# Machine-learning estimates for real and hypothetical materials (not simulated directly)

compound	space group	theory	F_vib(298 K) [meV per atom]
Lu2WO6	P4_2/mnm	ML-r2SCAN	33